Rough figures, taken from calculations and perturbed at random

When the first-neighbour pair formed by one Sr atom in place of a host Hf atom and substitutional C on the O site in monoclinic HfO2 (space group P21/c) is calculated with approximate HSE06, the -3/-4 transition level relative to the CBM (downward) is 1.24 eV.